hexagonal BaMnOS (space group P6₃mc) by ML-r2SCAN and HSE06 → optical permittivity ε_opt 4.31
monoclinic LiHgTiPaO₆ (space group Pc) by ML-HSE06 → optical permittivity ε_opt 4.96
AgSmSiO4 (space group Pbcn) by ML-r²SCAN → optical permittivity ε_opt 3.72
triclinic V₆GaCo₄BiO₂₁ (space group P1) by ML-r2SCAN+U and HSE06 → optical permittivity ε_opt 4.51
monoclinic Ba₈Nd₄Cr₃MoO₂₄ (space group C2/m) by ML-r2SCAN+U and HSE06 → optical permittivity ε_opt 4.86
NiHfF6 (space group Fm-3m) by ML-HSE06 → optical permittivity ε_opt 2.06
tetragonal LaHfCu₂O₂Te₂ (space group P4mm) by ML-r²SCAN → optical permittivity ε_opt 9.2
monoclinic Ac₂WN₄ (space group C2/m) by ML-r²SCAN → optical permittivity ε_opt 6.21
rhombohedral Sc₆UO₁₂ (space group R-3) by ML-r2SCANh → optical permittivity ε_opt 4.34
tetragonal RaV₂Co₄O₁₂ (space group P-4) by ML-HSE06 → optical permittivity ε_opt 4.82
triclinic BiCuSI₂ (space group P1) by ML-HSE06 → optical permittivity ε_opt 7.31
Cs2Ba3Ge4Se18 (space group Cm) by ML-r²SCAN → ε∞ (r2SCAN) 5.67
LiYHf2Si2N6 (space group C2/m) by ML-r²SCAN → optical permittivity ε_opt 6.51
orthorhombic KMg₂S₃ (space group Cmcm) by ML-r2SCAN and HSE06 → optical permittivity ε_opt 3.71
orthorhombic GdSn₂₂SbO₄₈ (space group Cmm2) by ML-HSE06 → optical permittivity ε_opt 3.96
La5AlSi6O21 (space group C2) by ML-PBE0 → optical permittivity ε_opt 3.03
triclinic HfThO₄ (space group P-1) by ML-HSE06 → optical permittivity ε_opt 4.26
Rb3LaCl6 (space group R-3) by ML-r2SCAN and r2SCAN+rVV10 → optical permittivity ε_opt 2.41
triclinic ZnGa₂Te₃S (space group P1) by ML-r2SCAN and r2SCAN+rVV10 → optical permittivity ε_opt 8.2
orthorhombic GeSbIr₂S₂ (space group Pbca) by ML-HSE06 → optical permittivity ε_opt 13.9
monoclinic SrLa₄B₆O₁₆ (space group Pm) by ML-r²SCAN → ε∞ (r2SCAN) 3.44
orthorhombic MgNiSe₂ (space group Pnma) by ML-HSE06 → optical permittivity ε_opt 8.2
C10H24BrMo2NaO5 (space group C2) by ML-HSE06 → optical permittivity ε_opt 2.65
monoclinic ZnSiO₃ (space group P2₁/c) by ML-r²SCAN → ε∞ (r2SCAN) 2.98
rhombohedral Na₂BaSn₂Te₄ (space group R-3m) by ML-r²SCAN → ε∞ (r2SCAN) 9.6
orthorhombic Rb₆ScInP₄ (space group Pnma) by ML-r²SCAN → ε∞ (r2SCAN) 5.29
orthorhombic MgV₂O₆ (space group Pbcn) by ML-r²SCAN → optical permittivity ε_opt 5.72
Na5DyS4 (space group P21/m) by ML-r²SCAN → ε∞ (r2SCAN) 3.83
tetragonal ErBi₂O₄I (space group P4/mmm) by ML-HSE06 → optical permittivity ε_opt 5.71
Ba2MgZnAs2F2 (space group P-4m2) by ML-r²SCAN → ε∞ (r2SCAN) 6.09
monoclinic Sn₂O(AsO₄)₂ (space group C2/m) by ML-r²SCAN → optical permittivity ε_opt 3.20
orthorhombic Cs₂Ba₆Mg₆TlF₂₇ (space group Pnma) by ML-r²SCAN → optical permittivity ε_opt 2.38